Predictions of a model fitted to DFT for real and hypothetical materials (not simulated directly).

- Zn₆PdRh₅ (space group Cmmm): ML-DFT (r2SCAN) Drude plasma frequency 5.96 eV
- La₂O (space group Imma): ML-DFT (r2SCAN) Drude plasma frequency 3.01 eV
- AlPt₄Sc₅ (space group P4/mmm): ML-DFT (r2SCAN) Drude plasma frequency 5.31 eV
- Ca3Zn3In (space group C2/m): ML-DFT (r2SCAN) Drude plasma frequency 3.49 eV
- Pt₃PdAl₅La₂ (space group F4̄3m): ML-DFT (r2SCAN) Drude plasma frequency 3.33 eV
- CrTeH4 (space group P2/m): ML-r2SCAN+rVV10 Drude plasma frequency 2.05 eV
- PdYCa₂Ba (space group I4mm): ML-DFT (r2SCAN) Drude plasma frequency 2.21 eV
- TbZnSn (space group P63/mmc): ML-DFT (r2SCAN) Drude plasma frequency 2.42 eV
- La₃SiB₂P₃Rh₉ (space group R3̄m): ML-DFT (r2SCAN) Drude plasma frequency 2.95 eV
- TcCo2Ga8 (space group Cmmm): ML-DFT (r2SCAN) Drude plasma frequency 3.25 eV
- AuPd₂Ca₃ (space group R3̄c): ML-DFT (r2SCAN) Drude plasma frequency 4.14 eV
- Ag₉In₅Sc₁₈Y₃ (space group P1): ML-DFT (r2SCAN) Drude plasma frequency 1.44 eV